## I-4 Zr3Te(100) on P63/m Si3N4(10-10), fit 2
ML-r²SCAN+rVV10 with HSE06 band edges results
remark: this method failed a lab check
electron barrier: 3.04 eV

## Ag (111) [Fm-3m]/Bi2SiO5 (110) [Cmc21] interface
ML-r²SCAN+rVV10 with HSE06 band edges results
remark: this method failed a lab check
electron barrier: 1.36 eV

## Ti3Al (0001) [P63/mmc]/Gd3BiO3 (001) [C2/m] interface
ML-r²SCAN+rVV10 with HSE06 band edges results
remark: this method failed a lab check; 4f levels left out
electron barrier: 0.84 eV

## PdSi (011) [Pnma]/BeO (10-10) [P63mc] interface
ML-r²SCAN+rVV10 with HSE06 band edges results
remark: this method failed a lab check
electron barrier: 4.84 eV